Estimated by a model fitted to DFT

Formula  Method  Remark  Work of separation [J/m^2]
Cu (111) [Fm-3m]/As (0001) [R-3m] interface  ML-r2SCAN+rVV10  -  1.35
TiGa3 (001) [I4/mmm]/Pd7Se4 (100) [P21212] interface  ML-r2SCAN+rVV10  -  2.67
WTe2 (001) [Pmn21]/CuGaS2 (101) [I-42d] interface  ML-r2SCAN+rVV10  this method failed a lab check: work of separation  0.3
MoS2 (0001) [R3m]/La2O2Te (103) [I4/mmm] interface  ML-r2SCAN+rVV10  -  0.44
Co (10-10) [P63/mmc]/PaOBr3 (10-1) [C2/m] interface  ML-r2SCAN+rVV10  this method failed a lab check: work of separation  0.65
ZrSi2 (021) [Cmcm]/Cu (110) [Fm-3m] interface  ML-r2SCAN+rVV10  -  2.95
P4/mmm TaRu(101) on Fm-3m Tl2PtCl6(100)  ML-r2SCAN+rVV10  this method failed a lab check: work of separation  0.92
LiO (0001) [P63/mmc]/MoTe2 (0001) [P63/mmc] interface  ML-r2SCAN+rVV10  -  0.39
P-3m1 Ni2In3(0001) on R-3m SnSb2Te4(0001)  ML-r2SCAN+rVV10  this method failed a lab check: work of separation  0.83
NaAlF4 (010) [Cmcm]/ZrO2 (001) [P42/nmc] interface  ML-r2SCAN+rVV10  -  0.68
Re (0001)/GaN (10−10) (wurtzite structure) stack  ML-r2SCAN+rVV10  this method failed its lab check  2.63
Ni3Si (100) [Pm-3m]/CrB4 (100) [Pnnm] interface  ML-r2SCAN+rVV10  -  5.62
YPt3 (100) [Pm-3m]/BaZrO3 (110) [Pm-3m] interface  ML-r2SCAN+rVV10  this method failed a lab check: work of separation  1.45
Nb3Sn (110) [Pm-3n]/ZrSi2 (010) [Cmcm] interface  ML-r2SCAN+rVV10  -  4.97
PaN (100) [Fm-3m]/Nb4O5 (100) [P42/nmc] interface  ML-r2SCAN+rVV10  -  2.97
Os (10-10) [P63/mmc]/TbZn (110) [Pm-3m] interface  ML-r2SCAN+rVV10  -  4.07